ML estimates for materials that may not exist

* tetragonal CdIn$_3$Al$_2$Se$_6$ in P$\bar{4}$m2, no. 115: ML-r2SCAN meta-GGA bulk modulus B 36 GPa